NpRe2I9 in P21/m
functional: ML-r2SCAN+rVV10
bulk elastic modulus: 14 GPa

AuRhInY3S8 in C2/c
functional: ML-r2SCAN+rVV10
bulk elastic modulus: 74 GPa

ErKCl4 in P2/c
functional: ML-r2SCAN+rVV10
bulk elastic modulus: 20 GPa

GaMg2LiS4 in Pmn21
functional: ML-DFT (r2SCAN)
bulk elastic modulus: 53 GPa

C7H8Cl2O4 in C2
functional: ML-r2SCAN+rVV10
bulk elastic modulus: 14 GPa

Cd3K2Cl8 in R-3m
functional: ML-DFT (r2SCAN)
bulk elastic modulus: 22 GPa

Cu3TiMg2 in P63/mmc
functional: ML-DFT (r2SCAN)
bulk elastic modulus: 99 GPa

SrAgGe2 in Pnma
functional: ML-DFT (r2SCAN)
bulk elastic modulus: 58 GPa

GaIn2Au in R3m
functional: ML-DFT (r2SCAN)
bulk elastic modulus: 61 GPa

NiZnAl2La6O14 in P63
functional: ML-DFT (r2SCAN)
bulk elastic modulus: 122 GPa

ZnLa12Na2Se17S3 in P212121
functional: ML-DFT (r2SCAN)
bulk elastic modulus: 57 GPa

AgNi3Tb4Ge4 in Pm
functional: ML-DFT (r2SCAN)
bulk elastic modulus: 103 GPa

V3Ta2Ga in P4/mmm
functional: ML-DFT (r2SCAN)
bulk elastic modulus: 152 GPa

Cr3Nb2Si in R-3m
functional: ML-DFT-PBEsol
bulk elastic modulus: 245 GPa

WIn4O5 in P21
functional: ML-DFT (r2SCAN)
bulk elastic modulus: 31 GPa

BaAgPd6 in Fm-3m
functional: ML-DFT (r2SCAN)
bulk elastic modulus: 116 GPa

Cu3Ga7 in Im-3m
functional: ML-DFT (r2SCAN)
bulk elastic modulus: 87 GPa

Os3ZnMnSc3 in P-6m2
functional: ML-DFT (r2SCAN)
bulk elastic modulus: 153 GPa

Ir4MgB4 in P42/n
functional: ML-DFT (r2SCAN)
bulk elastic modulus: 232 GPa

Ru5WSi4 in P4/mmm
functional: ML-DFT (r2SCAN)
bulk elastic modulus: 288 GPa

Sn6Rh6Sr in Immm
functional: ML-DFT (r2SCAN)
bulk elastic modulus: 139 GPa

Pt9Cu2Zn6TaSc6 in P1
functional: ML-DFT (r2SCAN)
bulk elastic modulus: 152 GPa

Zr2VBi in I4/mcm
functional: ML-DFT (r2SCAN)
bulk elastic modulus: 96 GPa

AgPt2Rh in P4/mmm
functional: ML-DFT (r2SCAN)
bulk elastic modulus: 208 GPa